Task: estimate the ML-r2SCAN meta-GGA result for AgAu$_{4}$Ge$_{2}$Pr (space group R-3m) (remark: 4f levels left out).
Answer: estimated bandgap energy 0.00 eV

Task: estimate the ML-r2SCAN meta-GGA result for Al$_{3}$Au$_{11}$Ba$_{8}$Bi$_{6}$Si$_{44}$ (space group Pmm2).
Answer: estimated bandgap energy 0.00 eV